ML-r²SCAN gives Ta4CoGe in No. 124 a reflectance at 450 nm of 52 %.